Estimates for ideal, clean interfaces

ScB12(110)/Na(110) junction by ML-r2SCAN+rVV10 => work of separation 1.73 J/m²
Li(110) on CoSi2(110) (fluorite structure) by ML-r2SCAN+rVV10 (remark: this method has passed no lab check, and failed one on pairs that react) => work of separation 2.26 J/m²
Ag(100)/CsBr(100) junction by ML-r2SCAN+rVV10 (remark: this method failed a lab check: work of separation) => work of separation 0.38 J/m²
Al(100)/Nb3Ge(100) junction by ML-r2SCAN+rVV10 => work of separation 3.93 J/m²
LaNi2(100)/SrCO3(101) junction by ML-r2SCAN+rVV10 (remark: this method failed a lab check: work of separation) => work of separation 1.15 J/m²
Lu2Si2O7(010)/tetragonal GeO2(100) junction by ML-r2SCAN+rVV10 => work of separation 0.64 J/m²
cubic GaN(100)/ZnTe(110) junction by ML-r2SCAN+rVV10 => work of separation 1.8 J/m²
BaSiF6(11-20)/AlF3(0001) junction by ML-r2SCAN+rVV10 => work of separation 0.64 J/m²
Ti2N(110)/Lu(10-11) junction by ML-r2SCAN+rVV10 => work of separation 3.45 J/m²
Mg(10-10)/HfMo2(111) junction by ML-r2SCAN+rVV10 => work of separation 3.42 J/m²
C2/m TiO(201) on I4/mmm Sm2O2Te(103) by ML-r2SCAN+rVV10 (remark: this method failed a lab check: work of separation) => work of separation 2.11 J/m²
TiSe(10-10)/PdGa(100) junction by ML-r2SCAN+rVV10 => work of separation 1.22 J/m²